Q: What does an ML model of a learned potential give for Si14Ge4Sb82 glass?
A: The ρ is 5.38 g cm⁻³.

Task: estimate the ML model of a learned potential result for amorphous Si50Al50 oxynitride with 14% N.
Answer: ρ 2.65 g cm⁻³

Q: What does an ML model of a learned potential give for amorphous Si75Mg13Ti12 oxynitride with 19% N?
A: The ρ is 2.58 g cm⁻³.

Q: What does an ML model of a learned potential give for 94.7SiO2-5.3Sc2O3 glass (mol%)?
A: The ρ is 2.27 g cm⁻³.

Task: estimate the ML model of a learned potential result for 59.2TiO2-18.3Ta2O5-22.5SiO2 glass (mol%).
Answer: ρ 4.72 g cm⁻³

Q: What does an ML model of a learned potential give for Si0.62Al0.31Sc0.07O1.001N0.539 glass?
A: The ρ is 2.79 g cm⁻³.

Q: What does an ML model of a learned potential give for amorphous La50Al34Ti16 oxide?
A: The ρ is 4.97 g cm⁻³.

Q: What does an ML model of a learned potential give for Ge49As19Se32 glass?
A: The ρ is 4.73 g cm⁻³.

Task: estimate the ML model of a learned potential result for amorphous Ga8As8Se84.
Answer: ρ 4.22 g cm⁻³

Q: What does an ML model of a learned potential give for Si0.75Sc0.19Y0.06O1.711N0.109 glass?
A: The ρ is 2.67 g cm⁻³.

Q: What does an ML model of a learned potential give for amorphous Ta67Ge23Ti10 oxide?
A: The ρ is 5.56 g cm⁻³.

Q: What does an ML model of a learned potential give for Ge41As23S32Se4 glass?
A: The ρ is 4.00 g cm⁻³.

Q: What does an ML model of a learned potential give for amorphous Sb46Al38Y16 oxide?
A: The ρ is 4.27 g cm⁻³.

Task: estimate the ML model of a learned potential result for Si0.84Hf0.16O1.43N0.38 glass.
Answer: ρ 3.18 g cm⁻³

Task: estimate the ML model of a learned potential result for 65.2SiO2-27.8TiO2-7Al2O3 glass (mol%).
Answer: ρ 2.53 g cm⁻³

Task: estimate the ML model of a learned potential result for 67.5GeO2-22.5Y2O3-9.9La2O3 glass (mol%).
Answer: ρ 4.68 g cm⁻³

Q: What does an ML model of a learned potential give for amorphous Te79Y21 oxide?
A: The ρ is 4.72 g cm⁻³.

Task: estimate the ML model of a learned potential result for 66.7SiO2-23.3Al2O3-10La2O3 glass (mol%).
Answer: ρ 3.09 g cm⁻³

Task: estimate the ML model of a learned potential result for 78.8SiO2-21.2Sc2O3 glass (mol%).
Answer: ρ 2.65 g cm⁻³

Task: estimate the ML model of a learned potential result for As40Ga13Te29Se18 glass.
Answer: ρ 4.96 g cm⁻³

Task: estimate the ML model of a learned potential result for Y0.44Si0.36Al0.14Ti0.06O1.223N0.325 glass.
Answer: ρ 3.99 g cm⁻³

Q: What does an ML model of a learned potential give for 34.2Al2O3-65.8MgO glass (mol%)?
A: The ρ is 2.88 g cm⁻³.

Task: estimate the ML model of a learned potential result for amorphous Al58La23Si12Ti7 oxide.
Answer: ρ 3.84 g cm⁻³

Task: estimate the ML model of a learned potential result for Te22Se78 glass.
Answer: ρ 4.57 g cm⁻³

Q: What does an ML model of a learned potential give for Si0.66La0.34O1.423N0.271 glass?
A: The ρ is 3.98 g cm⁻³.

Q: What does an ML model of a learned potential give for amorphous Sb33Ge21Ga16Se30?
A: The ρ is 5.28 g cm⁻³.

Task: estimate the ML model of a learned potential result for 58SiO2-34MgO-8TiO2 glass (mol%).
Answer: ρ 2.53 g cm⁻³

Q: What does an ML model of a learned potential give for amorphous Na80Si20 oxide?
A: The ρ is 3.06 g cm⁻³.

Q: What does an ML model of a learned potential give for Ge26Te47Se27 glass?
A: The ρ is 4.85 g cm⁻³.

Task: estimate the ML model of a learned potential result for amorphous Ga37Ge22S35Te6.
Answer: ρ 4.10 g cm⁻³

Q: What does an ML model of a learned potential give for amorphous Al50S50 oxynitride with 39% N?
A: The ρ is 3.17 g cm⁻³.

Task: estimate the ML model of a learned potential result for Ga33Si20Te43S4 glass.
Answer: ρ 4.58 g cm⁻³